β-Al0.75In0.25GaO3/β-Al0.75Ga1.25O3 heterostructure, (010) orientation, at the in-plane lattice constant of β-In0.25Ga1.75O3; an ML model of a dielectric-dependent hybrid + spin-orbit coupling (remark: this method failed a lab check); conduction band offset of the second layer with respect to the first layer 0.2 eV
Zn8SSe7 in F-43m, Zn migration by the vacancy mechanism, charge: 2, path: the easiest; ML-r2SCAN on a learned potential's paths; diffusion barrier 1.2 eV
BaTbAgSe3 in #63; ML-DFT-HSE06; ε∞ 6.4
ordered Al0.5Ga0.5ZnSbSe in #55, temperature: 300; ML-r2SCAN+rVV10; r2SCAN-BTE orientationally averaged lattice thermal conductivity at 300 K in the isotopically pure limit 8 W/m·K